# Machine-learning estimates for real and hypothetical materials

[ML-r2SCAN+rVV10 with HSE06 band edges] Pt(111) on top of Ti-ended CaTiO₃(010) (orthorhombic perovskite type): Schottky barrier Φn = 1.11 eV
[ML-DFT (r2SCAN)] In3BO6 (Cmc21): modulus of rigidity (G) = 63 GPa
[ML-HSE06 + spin-orbit coupling] InₓGa₁₋ₓAs (x = 0.5625)/InₓGa₁₋ₓAs (x = 0.625) heterojunction, pseudomorphic on InP(001) (remark: this method failed a lab check): valence band offset of the first layer with respect to the second layer = -0.02 eV
[ML-r2SCAN+rVV10 with HSE06 band edges] F-43m CdTe(110) on Fm-3m NaBr(100): valence band offset of the film with respect to the substrate = 1.88 eV